CuAl$_5$Se$_8$ (C2) / ML-HSE / electronic contribution to the dielectric constant 5.70
MnHfBr6 (P-31c) / ML-r2SCAN+U+rVV10 (remark: without LO-TO splitting) / ω$_{max}$(Γ) 240 cm-1
Mg2Nb2O7 (Cmcm), (111) surface / ML-r²SCAN / surface energy per unit area 0.86 J m⁻²
MgZn2TeO6 (C2/c), at 300 K / ML-r²SCAN / lattice thermal conductivity without isotope scattering 8.0 W m-1 K-1
Sc$_5$Pb$_3$/SiGe(001) interface / ML-r²SCAN / energy per unit interface area -0.22 J m⁻²
AlTi$_6$O$_3$(01$\bar{1}$5) slab (R$\bar{3}$m) / ML-GGA-PBEsol / surface energy per unit area 2.00 J m⁻²
K$_2$(NO$_2$)Br (Pmc2$_1$) / ML-HSE06+D3 / formation energy from the elements -1.25 eV/atom
GeW2Mo (F-43m) / ML-r²SCAN / plasma frequency 5.89 eV
Pt (Fm-3m), dilute Ge solute / ML-r²SCAN / ΔH$_{sol}$ (elemental solute reference) -0.72 eV
Se-Ga-S-Si glass (26 at.% Ga, 24 at.% S and 7 at.% Si, balance Se) / ML-r2SCAN+rVV10 (remark: a learned potential made the glass) / energy of formation -0.50 eV/atom
MgScInAs$_2$P$_2$S$_{11}$ (P2), vacant scandium site / ML-HSE (remark: further charges may be stable) / (+1/0) thermodynamic transition level above the valence band edge 0.85 eV
Nb impurity in W at T = 600 K / ML-r²SCAN / Gibbs free energy of grain boundary segregation -0.33 eV
Zn$_4$MnTe$_4$Se(110) slab (I$\bar{4}$), from the bulk band edges / ML-r2SCAN+rVV10 / VBM depth below vacuum 5.56 eV
TlAlS$_2$(101) slab (I$\bar{4}$2d), from the bulk band edges / ML-r²SCAN / VBM depth below vacuum 5.80 eV
YGa$_2$/ZnO(10$\bar{1}$0) interface / ML-r2SCAN with HSE06 band edges (remark: this method failed a lab check) / E$_c$ − E$_F$ at the interface -0.37 eV
ZrGa2 on AlGaAs2(110) / ML-r²SCAN / energy per unit interface area 0.90 J m⁻²
bilayer of GeTe / ML-r2SCAN+rVV10 (remark: this method failed a lab check) / reversible work of separation per unit interface area 0.343 J m⁻²
molybdenum ditelluride (P$\bar{6}$m2), molybdenum-site gallium / ML-r2SCAN+rVV10 with HSE06 band edges (remark: further charges may be stable) / acceptor ionization energy (0/−1) 0.53 eV
hafnium aluminum zirconium titanium oxide glass (Hf$_{0.54}$Al$_{0.24}$Zr$_{0.15}$Ti$_{0.07}$O$_{1.88}$) / ML-r2SCAN+rVV10 (remark: a learned potential made the glass) / energy of formation -3.58 eV/atom
Mg$_3$Zr (I4/mmm), neutral vacant magnesium site, Mg-rich / ML-r²SCAN / formation enthalpy 1.31 eV
Na$_7$Cd$_5$GaGe$_3$O$_{16}$ (P1) / ML-r²SCAN / formation energy from the elements -1.72 eV/atom
Nb$_6$PdSn(321) slab (Pm$\bar{3}$) / ML-r²SCAN / surface energy per unit area 2.20 J m⁻²
Lu$_3$Tc/amorphous HfO$_2$ gate stack / ML-r²SCAN (remark: a learned potential made the glass) / rigid work of separation 3.70 J m⁻²
LaMoMn2S4 (P-3m1) / ML-r²SCAN / estimated VBM–CBM gap 0.43 eV
LiLaF$_6$ (C2/m) / ML-r²SCAN / hole effective mass 5.0 m_e
crystalline Mo$_3$Zn/amorphous ZrO$_2$ gate stack / ML-r²SCAN (remark: a learned potential made the glass; this method failed a lab check) / effective work function (EWF) 3.96 eV
Ga$_{0.8125}$In$_{0.1875}$N/AlN heterojunction on a (0001) GaN substrate / ML-HSE06 + SOC (remark: this method failed a lab check) / barrier height for electrons going from In$_{0.1875}$Ga$_{0.8125}$N to AlN 1.72 eV
C$_6$Ag$_6$Br$_2$O$_4$S (P2$_1$) / ML-r2SCAN+rVV10 / hole effective mass 1.64 m_e
CsCu$_2$VS$_4$ (Ama2), vacant sulfur site, in the growth that favours it most / ML-r2SCAN with HSE06 band edges (remark: further charges may be stable) / formation energy with the Fermi level at midgap 1.93 eV
BaRa$_2$Ac$_6$O$_{12}$ (Pnma) / ML-HSE / estimated VBM–CBM gap 4.02 eV
K$_2$SrP$_4$O$_{12}$ (I$\bar{4}$), strontium-site lithium / ML-HSE (remark: further charges may be stable) / acceptor ionization energy (0/−1) 0.91 eV
Cs3Mg2CdGa3S9 (P-4n2) / ML-r²SCAN / hole effective mass 2.64 m_e